# Values estimated by a neural network for materials that may not exist (not calculations)

| Formula | Symmetry | System | Theory | Remark | Result |
|---|---|---|---|---|---|
| As1 Ba1 Li1 | P4/nmm, tetragonal | - | ML-r²SCAN+rVV10, quasi-harmonic to first order | - | r²SCAN orientation-averaged coefficient of linear thermal expansion at 300 K 17.8 ppm/°C |
| Al1 Cd2 Sb1 Se2 | P3m1, trigonal | - | ML-r2SCAN | - | compression modulus 51.5 GPa |
| Bi5 In2 Rb6 Se18 Y3 | C2/m, monoclinic | - | ML-r²SCAN+rVV10 | - | electron effective mass m* 0.37 m0 |
| Li2WO4·H2O | Cc, monoclinic | - | ML-r2SCAN | without LO-TO splitting | top zone-centre optical mode 3548 cm⁻¹ |
| BiSc(BO3)2 | C2 | - | ML-r2SCAN | - | optical dielectric constant 3.52 |
| Rh2 Se4 Zn1 | Fd-3m, cubic | Zn-site Ba (BaZn) | ML-HSE06 | further charges may be stable | donor level (+/0) above Ev 0.22 eV |
| Sr3Zn4Ge2 | C2/m | - | ML-r2SCAN | - | rigidity modulus 32.1 GPa |
| Ga2 Te5 | C2/m, monoclinic | - | ML-r²SCAN, over all directions | - | electron effective mass m* 0.275 m0 |
| Ag2 B1 O3 | Imm2, orthorhombic | (010)-oriented surface | ML-r2SCAN | - | work function 5.85 eV |
| Ag(001) on S-ended Ti2SC(0001) (211 MAX structure) | - | - | ML-r²SCAN+rVV10 | this method failed a lab check | work of separation (WoS) 1.55 J m-2 |
| SiScYOx glass (Si:Sc:Y = 45:40:15) | - | - | an ML model of a learned potential | - | mass density (ρ) 3.35 g/cm³ |
| Ga1 Hf1 | Pnma, orthorhombic | - | ML-r2SCAN | - | predicted bandgap energy 0.00 eV |